# A fitted model's guesses for known or invented materials

Calculations on Co(0001)/thortveitite-type Y2Si2O7(110) with ML-r2SCAN+rVV10 (remark: this method failed a lab check) yield an interfacial cleavage energy of 1.10 J/m^2.